Surrogate-model predictions

## Ru₅Si₃(110) on top of silver bromide (110)
estimated r2SCAN+rVV10 results
remark: this method failed a lab check: work of separation
work of separation: 1.82 J/m²

## YZn(100) on top of trigonal silica(011̄1)
estimated r2SCAN+rVV10 results
remark: this method failed a lab check: work of separation
work of separation: 2.62 J/m²

## copper diselenide (010) on top of InGaO₃(0001)
estimated r2SCAN+rVV10 results
remark: this method failed a lab check: work of separation
work of separation: 0.32 J/m²

## dysprosium dihydride (111) on top of SnF₃(100)
estimated r2SCAN+rVV10 results
remark: this method failed a lab check: work of separation
work of separation: 2.28 J/m²

## Im-3m Fe(110) on I-42d CuInSe2(101)
estimated r2SCAN+rVV10 results
remark: this method failed a lab check: work of separation
work of separation: 1.86 J/m²

## Pnma SrHfO3(101) on Fd-3m CoCr2O4(100)
estimated r2SCAN+rVV10 results
work of separation: 2.19 J/m²

## Fm-3m LaSe(100) on P63/mmc Mo2GaC(0001)
estimated r2SCAN+rVV10 results
work of separation: 2.24 J/m²

## Im-3m Cs(100) on Pnnm CuSe2(101)
estimated r2SCAN+rVV10 results
work of separation: 1.41 J/m²